Output of a DFT surrogate for materials that may not exist:

Calculations on Mn$_{2}$CaAsO$_{4}$ [C2, no. 5] with ML-r2SCAN+U and HSE06 yield a maximum energy harvesting figure of merit of 13.54 GPa. Calculations on Sr2Ag2TeSF2 [P4mm] with ML-r²SCAN yield a maximum energy harvesting figure of merit of 0.00 GPa. Calculations on MgZnGe2P4 [I-4] with ML-r²SCAN yield a maximum energy harvesting figure of merit of 0.06 GPa. With ML-r2SCAN+rVV10 and r2SCAN, we obtain for Li2Al4CdSnTe9Se [Cm] a maximum energy harvesting figure of merit of 0.21 GPa. With ML-r²SCAN, we obtain for Mg3In2GaTe3 [C2] a maximum energy harvesting figure of merit of 0.48 GPa. Calculations on La6Hg2O11 [P1] with ML-r²SCAN yield a maximum energy harvesting figure of merit of 1.32 GPa. Calculations on TaAg$_{3}$O$_{3}$S [R3m, no. 160] with ML-r2SCAN+rVV10 and r2SCAN yield a maximum energy harvesting figure of merit of 1.43 GPa. With ML-r2SCAN+rVV10 and r2SCAN, we obtain for ZrAg$_{2}$BaSe$_{3}$S [P1, no. 1] a maximum energy harvesting figure of merit of 1.24 GPa. With ML-r2SCAN+U and HSE06, we obtain for AlSbTeO$_{6}$ [P4$_{2}$nm, no. 102] a maximum energy harvesting figure of merit of 0.73 GPa. With ML-r2SCAN+U and HSE06, we obtain for VGeBiO$_{6}$ [P4$_{2}$nm, no. 102] a maximum energy harvesting figure of merit of 5.22 GPa. Calculations on Y2ScInS6 [R3] with ML-r²SCAN yield a maximum energy harvesting figure of merit of 0.54 GPa. Calculations on Nb$_{2}$O$_{5}$ [P2$_{1}$2$_{1}$2, no. 18] with ML-r²SCAN yield a maximum energy harvesting figure of merit of 4.14 GPa.